{"formula": "Sr7TaZn4N9", "sg": "C2/m", "xc": "ML-r²SCAN", "bulk modulus B [GPa]": 84}
{"formula": "NbO7SeSnTa", "sg": "Cc", "xc": "ML-r²SCAN", "bulk modulus B [GPa]": 85}
{"formula": "CoIn2Mg2Ni", "sg": "Cmcm", "xc": "ML-r²SCAN", "bulk modulus B [GPa]": 78}
{"formula": "Mo2PdPt3", "sg": "Pmm2", "xc": "ML-r²SCAN", "bulk modulus B [GPa]": 283}
{"formula": "Ba3Cd2O9Rh", "sg": "P-3m1", "xc": "ML-r2SCAN+U", "bulk modulus B [GPa]": 113}
{"formula": "Bi4I8Mg2Si", "sg": "P3m1", "xc": "ML-r2SCAN+rVV10", "bulk modulus B [GPa]": 16.7}
{"formula": "PaRu2", "sg": "Cmc21", "xc": "ML-r²SCAN", "bulk modulus B [GPa]": 201}
{"formula": "Ni2PdTi", "sg": "P4/mmm", "xc": "ML-r²SCAN", "bulk modulus B [GPa]": 208}
{"formula": "MnCrVO4", "sg": "Imma", "xc": "ML-r2SCAN+U+rVV10", "bulk modulus B [GPa]": 186}
{"formula": "Cr2Sc", "sg": "I4/mmm", "xc": "ML-r²SCAN", "bulk modulus B [GPa]": 73}
{"formula": "NbO6ScSr2", "sg": "Fm-3m", "xc": "ML-r²SCAN", "bulk modulus B [GPa]": 166}
{"formula": "Li2MoO16Sc2W3", "sg": "P2", "xc": "ML-r²SCAN", "bulk modulus B [GPa]": 108}
{"formula": "HfZr2Ru3", "sg": "P4/mmm", "xc": "ML-r²SCAN", "bulk modulus B [GPa]": 198}
{"formula": "Ga2La5Zn", "sg": "I4/mcm", "xc": "ML-r²SCAN", "bulk modulus B [GPa]": 40.3}
{"formula": "AgCo4Cr2N2Rh2", "sg": "Cm", "xc": "ML-r²SCAN", "bulk modulus B [GPa]": 187}
{"formula": "Pt2Te", "sg": "Fm-3m", "xc": "ML-r²SCAN", "bulk modulus B [GPa]": 151}
{"formula": "NbRu2Sc", "sg": "Fm-3m", "xc": "ML-r2SCAN+rVV10", "bulk modulus B [GPa]": 215}
{"formula": "FeGaN3Y", "sg": "Cc", "xc": "ML-r²SCAN", "bulk modulus B [GPa]": 154}
{"formula": "MoNiO9V2", "sg": "Pm", "xc": "ML-r2SCAN+U", "bulk modulus B [GPa]": 67}
{"formula": "Sc35CuBi18P18", "sg": "P3m1", "xc": "ML-r²SCAN", "bulk modulus B [GPa]": 78}
{"formula": "Al2Cu3O16Ta4", "sg": "P2_1/c", "xc": "ML-r²SCAN", "bulk modulus B [GPa]": 216}
{"formula": "Mg2Be3B4O11", "sg": "P21/c", "xc": "ML-r²SCAN", "bulk modulus B [GPa]": 163}
{"formula": "RbIrO2", "sg": "R-3m", "xc": "ML-r²SCAN", "bulk modulus B [GPa]": 135}
{"formula": "Al2Se2Te", "sg": "I4_1md", "xc": "ML-r²SCAN", "bulk modulus B [GPa]": 26.7}